1. Ba3Pt8Ga (R3m), (10-17) surface: ML-r2SCAN meta-GGA γ_surf 0.94 J/m2
2. Rb6OCl4 (R-3c): ML-HSE06 hybrid DFT estimated E_gap 2.93 eV
3. a-Ge₄₁Sb₉Te₁₆Se₃₄ (at.%): ML-HSE06 hybrid DFT (remark: a learned potential made the glass) estimated E_g excluding tail states 1.52 eV
4. GaBa₂SbO₆ (Fm3̄m), (110) facet, from the bulk band edges: ML-r2SCAN meta-GGA E_vac − E_VBM 6.71 eV
5. SnZnAsP (Cc): ML-r2SCAN meta-GGA hole effective mass m_h* 0.34 m_0
6. In₀.₂₅Ga₀.₇₅P/GaAs₀.₅₆₂₅P₀.₄₃₇₅, strained to GaAs (001): ML-HSE06 with spin–orbit coupling (remark: this method failed a lab check) valence band discontinuity ΔE_v (positive if higher in the first layer) -0.25 eV
7. amorphous La45Ta27Hf28 oxide: ML-r2SCAN with HSE06's shift (remark: a learned potential made the glass; this method failed a lab check) estimated E_Tauc 5.15 eV
8. Y₂AsTe (R3̄m): ML-r2SCAN meta-GGA plasma frequency 4.09 eV
9. NbZrBiO₆ (P3̄1c), temp. 300 K: ML-r2SCAN meta-GGA κ_L (isotopically pure) 1.71 W/m-K
10. Zn₄Au₃Ba₃ (P3̄m1), (011̄1) facet: ML-r2SCAN meta-GGA vacuum work function 2.73 eV
11. SbGa₂F₆ (C2/c): ML-r2SCAN+U hole effective mass m_h* 2.46 m_0
12. Ta₂Se/monolayer Bi₂Te₃ junction: ML-r2SCAN+rVV10 with HSE06 band edges (remark: this method failed a lab check) φ_Bn -0.73 eV
13. ReAuN₂ (R3̄m): ML-r2SCAN meta-GGA shear modulus 103 GPa
14. a-Al₀.₆₈Y₀.₃₂O₀.₇₅N₀.₅: ML-r2SCAN meta-GGA (remark: a learned potential made the glass) estimated energy gap including band tails 2.97 eV
15. ordered Sn₀.₉₃₇₅Ge₀.₀₆₂₅S₂ (R3̄m), (Sn_S + S_Sn) defect complex, charge: 0: ML-r2SCAN+rVV10 close anti-site pair energy 3.39 eV
16. Sc₄AsCr₃ (Pmmm): ML-r2SCAN meta-GGA (remark: without LO-TO splitting) ω_max(Γ) 270 cm-1